Neural-network predictions for real and hypothetical materials (not simulated directly).

According to ML-DFT-r2SCAN, PtSb on Si(001), with segregated Ti has an interfacial energy per unit area (γ<sub>int</sub>) of 0.06 J m-2.